Q: What does ML-HSE06 give for Ag3Sn2GeF15 (P21/c)?
A: The predicted band gap Eg is 3.43 eV.

Q: What does ML-r²SCAN+rVV10 give for amorphous 35.8Al2O3·37.4SiO2·15.4B2O3·11.4La2O3 (remark: a learned potential made the glass)?
A: The tensile modulus is 84 GPa.

Q: What does ML-r²SCAN+rVV10 give for a-BO0.462N0.692 (remark: a learned potential made the glass)?
A: The mass density is 2.20 g/cm3.

Q: What does ML-r²SCAN give for SrCaAuSi3 (Fmmm)?
A: The B0 is 71 GPa.

Task: estimate the ML-HSE06, on the structure from r²SCAN result for the thallium vanadium nickel oxide TlV3Ni4O16 (No. 12).
Answer: electronic dielectric constant 5.59

Task: estimate the ML-r²SCAN+U and HSE06 result for the sodium gallium molybdenum oxide NaGaMo3O8 (No. 186).
Answer: εs 12.2

Q: What does ML-r²SCAN give for a neutral antimony vacancy (V_Sb) in Ni3Sb2Se2 (No. 12) (Sb-rich limit)?
A: The defect formation enthalpy ΔHf is 1.18 eV.

Task: estimate the ML-r²SCAN+rVV10 result for 2L-Ta2AgF12 (remark: this method failed a lab check).
Answer: interfacial work of separation 0.259 J/m²

Task: estimate the ML-r²SCAN result for the (001) surface of In2SbAsS4 (P21/m).
Answer: surface energy per unit area 0.14 J/m²

Task: estimate the ML-r²SCAN+rVV10 with HSE06 band edges result for copper(001) on top of potassium bromide (110).
Answer: Schottky barrier Φn 2.07 eV

Q: What does ML-r²SCAN give for the terbium iridium arsenide TbIr2As2 (No. 139)?
A: The shear elastic modulus is 48.8 GPa.

Task: estimate the ML-DD-RSH-CAM result for F on S's site in NbS3 (P21/c) (remark: further charges may be stable).
Answer: charge-state transition level (1+/0) referenced to the VBM 0.30 eV